TiN(001)–VB(101) interface; ML-r2SCAN+rVV10 (remark: this method failed a lab check); work of separation: 2.66 J/m²